Approximate values from a learned model for possibly hypothetical materials (not calculations).

According to ML-r²SCAN, Cr3Ir on amorphous SiO2 (remark: a learned potential made the glass) has a rigid work of separation of 1.39 J/m2. According to ML-HSE, Nb3Sb2S6 [P63/mcm] has a predicted E_gap of 0.00 eV.